Estimates, from a fitted model

InAl2N3 (indium aluminum nitride) features an ML-estimated dielectric constant ε_∞ of 4.42. Dy2Zr2O7 features an ML-estimated dielectric constant ε_∞ of 4.76.